Estimates for ideal, clean interfaces

| crystal | functional | remark | result |
|---|---|---|---|
| Bi₂Ir₂O₇ (110) (Fd3̄m)/BeSe (110) (F4̄3m) interface | estimated r2SCAN+rVV10 | this method failed a lab check: work of separation | work per unit area to separate the interface into two free surfaces 1.84 J/m2 |
| Pm-3m TbMg(100) on Fd-3m Fe3O4(100) | estimated r2SCAN+rVV10 | - | work per unit area to separate the interface into two free surfaces 3.72 J/m2 |
| PtSe₂ (0001) (P3̄m1)/HfB₂ (0001) (P6/mmm) interface | estimated r2SCAN+rVV10 | - | work per unit area to separate the interface into two free surfaces 2.73 J/m2 |
| Ag₂F (011̄1) (P3̄m1)/Co (101̄0) (P6₃/mmc) interface | estimated r2SCAN+rVV10 | - | work per unit area to separate the interface into two free surfaces 1.94 J/m2 |
| P63/mmc Ti2GaC(0001) on Pmmn RuB2(100) | estimated r2SCAN+rVV10 | - | work per unit area to separate the interface into two free surfaces 4.86 J/m2 |
| PbO (100) (Pbcm)/SnNb₂O₆ (100) (C2/c) interface | estimated r2SCAN+rVV10 | - | work per unit area to separate the interface into two free surfaces 0.3 J/m2 |
| P-3m1 Nd2O2Se(0001) on P-3m1 CaMg2Bi2(0001) | estimated r2SCAN+rVV10 | - | work per unit area to separate the interface into two free surfaces 0.95 J/m2 |
| Zn(0001) on B-ended ScB2(0001) (aluminium diboride structure) | estimated r2SCAN+rVV10 | this method has passed no lab check, and failed one on pairs that react | reversible work per unit area to separate the interface into two free surfaces 2.42 J/m2 |